## MgLa2CoF6 (I4/mmm)
ML-r2SCAN+U shifted to the HSE06 gap results
long-wavelength refractive index: 1.81

## Na₂Ba₃Al₂F₁₄ (#199), at 300 kelvin
ML-DFT (r2SCAN) results
phonon thermal conductivity: 0.96 W/(m K)

## LiNdTi₂O₆ (#26)
ML-r2SCAN + spin-orbit coupling results
remark: 4f levels left out
r2SCAN-calculated gap including spin-orbit effects: 3.46 eV

## NiZnHfS₃ (#2)
ML-DFT (r2SCAN) results
κ_min: 0.744 W/(m K)

## SrCu₂Pt₂Al (#63)
ML-DFT (r2SCAN) results
spectral reflectance R(λ) at 633 nm: 60.4 %

## Y₉Sc₆Al₃Sn₂S₁₀ (#25)
ML-DFT (r2SCAN) results
√⟨v_F²⟩: 3.98 ×10⁵ m/s

## Zr₅CrZn₄ (#123)
ML-DFT (r2SCAN) results
N(E_F) with SOC: 0.465 per eV per atom

## Ni₃GaGe₂ (#191)
ML-DFT (r2SCAN) results
calculated density: 7.82 g/cc

## Zr4Ni2In5 (P2/m)
ML-DFT (r2SCAN) results
electrical resistivity times electron MFP: 24.0 ×10⁻¹⁶ Ω m²

## Pt₃CuAs (#11)
ML-DFT (r2SCAN) results
calculated density: 15.8 g/cc

## InTe₃ (#1)
ML-r2SCAN+rVV10 and r2SCAN results
mean LO phonon frequency ω_LO: 12.6 meV

## Tl₆PuO₆ (#148)
ML-r2SCAN shifted to the HSE06 gap results
long-wavelength refractive index: 2.52